Machine-learning estimates for known or invented materials.

When Sn2CaBa2Ge4 (space group No. 12) is calculated with ML-r²SCAN+rVV10, the reflectivity at 450 nm is 49.4 %.